Estimates, from a fitted model

Columns: ML-estimated band gap [eV]; ML-estimated volume per atom [Å³/atom]; ML-estimated Debye temperature θ_D [K]; ML-estimated ΔH_f [eV/atom]; ML-estimated volume modulus [gigapascals]
Cr4LiS8Sm = 1.04, 18.24, 356, -1.22, 90
Li6MnTe4 = 2.51, 24.3, 225, -1.03, 29
I6MnRb4 = 3.98, 44.7, 114, -1.47, 12
R-3 CdAsS3 = 2.42, 22.7, 219, -0.37, 33
B3Cl2KS10 = 3.12, 22.0, 223, -0.59, 15
K2Zn5AsP3 = 1.40, 21.1, 303, -0.48, 44
Cl2FeH2O = 3.31, 14.92, 272, -1.11, 23
Sr0.71Eu1.29GeSe4 = 1.92, 28.1, 199, -1.51, 38